# A fitted model's guesses for materials that may not exist (not first-principles results)

Calculations on orthorhombic Ti₆MnTc₅ (space group Immm, #71) with ML-r2SCAN (remark: probably metallic, and in good metals electrons carry most of the heat) yield a minimum lattice thermal conductivity of 1.11 W/(m K).

With ML-r2SCAN+rVV10 shifted to the HSE06 gap, we obtain for rhombohedral CsRbI₂ (space group R-3m, #166) a refractive index at long wavelengths of 1.69.

With ML-r2SCAN, we obtain for cubic ScPt₄Zn (space group F-43m, #216) an absorption of a small sphere in water (700 to 1350 nm) of 4.70 μm²/μm³.

Calculations on trigonal Li₂La₂Te₃S (space group P3m1, #156) with ML-r2SCAN+rVV10 shifted to the HSE06 gap yield an efficiency of an ideal solar cell 0.5 μm thick by direct absorption of 7.9 %.

Calculations on hexagonal Cu₂Mn₃O₈ (space group P6₃mc, #186) with ML-r2SCAN+U yield a largest atomic moment of 2.65 μB.

With ML-r2SCAN, we obtain for a (101)-oriented tetragonal Ca₃Ga₂O₆ surface (space group I4/mmm, #139) a predicted gap at face of 2.28 eV.

With ML-r2SCAN, we obtain for trigonal NiC(VO₄)₂ (space group P-3, #147) a hole mass (in the ab plane) of 4.9 m_e.

Calculations on monoclinic C₁₅H₈N₂OSe (space group P2₁, #4) with ML-r2SCAN+rVV10 shifted to the HSE06 gap yield a Abbe number of 7.9.